Values estimated by a neural network

1. MgRu₂Ge(100) [Cmcm]: ML-r2SCAN r²SCAN adsorption energy of H -0.82 eV
2. MgNiIrAg(111) [F4̄3m]: an ML model of the study of adsorption in HSE06+D4 (starting from r²SCAN's structures) ΔE_ads of N (HSE06-D4) -0.78 eV
3. LaPtO [P4/nmm], (101) surface: ML-RPBE O adsorption energy (RPBE) 0.40 eV
4. Rh₂InSn₂Sb(100) [Fmm2]: ML-RPBE S adsorption energy (RPBE) -0.40 eV
5. Ga₄AgPd₄Au₁₄(012) [P1]: an ML model of the study of adsorption in HSE06+D4 (starting from r²SCAN's structures) NH adsorption energy (HSE06+D4) 0.68 eV
6. Bi2ZnTiO6 [Cc], (31-1) surface: an ML model of the study of adsorption in HSE06+D4 (starting from r²SCAN's structures) ΔE_ads of H (HSE06-D4) -0.07 eV
7. ordered GaSb₀.₅P₀.₅(112) [P4̄m2]: ML-RPBE RPBE adsorption energy of OH 0.11 eV
8. CuPt₅Se₈(310) [F4̄3m]: an ML model of the study of adsorption in HSE06+D4 (starting from r²SCAN's structures) ΔE_ads of H (HSE06-D4) -0.42 eV
9. SrPd₃B(101̄1) [P6/mmm]: ML-RPBE N adsorption energy (RPBE) 0.19 eV
10. Ta₂Mn₃C₄(001) [C2/m]: ML-RPBE O adsorption energy (RPBE) -0.09 eV
11. ScIrB₂(210) [Pmma]: an ML model of the study of adsorption in HSE06+D4 (starting from r²SCAN's structures) CO adsorption energy (HSE06+D4) -2.12 eV
12. NdRh2Si2 [I4/mmm], (001) surface: an ML model of the study of adsorption in HSE06+D4 (starting from r²SCAN's structures) ΔE_ads of O (HSE06-D4) -1.75 eV
13. Ta₂S(010) [Cmcm]: ML-r2SCAN r²SCAN adsorption energy of C 2.55 eV
14. Dy₂Ir₂Co(111̄) [C2/c]: an ML model of the study of adsorption in HSE06+D4 (starting from r²SCAN's structures) ΔE_ads of H (HSE06-D4) -1.04 eV
15. Sc6Ge2AsAu3 [Pmc21], (102) surface: an ML model of the study of adsorption in HSE06+D4 (starting from r²SCAN's structures) ΔE_ads of O (HSE06-D4) -2.74 eV
16. Ni₂MoGe(101) [I4̄]: ML-RPBE H adsorption energy (RPBE) -0.63 eV